Surrogate-model predictions

1. diamond-cubic Ge (Fd-3m, cubic), V_Ge-mediated Ta_Ge diffusion, singly negative: estimated r2SCAN meta-GGA migration barrier 1.7 eV
2. zinc-blende CdTe, hydrogen in an interstitial position neighboring iron in an interstitial position: estimated HSE06 hybrid DFT (remark: shallow levels aren't counted) E(+1/-1) - E_VBM 1.37 eV
3. Ga2O3 (C2/m), Si migration by the vacancy mechanism, β-phase, on O's site, paired with a vacancy of O, charge 0: ML-r2SCAN meta-GGA migration barrier 3.04 eV
4. theta-Al2O3 (C2/m), Cl on O's site next to Nb on Al's site: ML-estimated HSE06 hybrid DFT (remark: shallow levels aren't counted) E(+1/0) - E_VBM 5.41 eV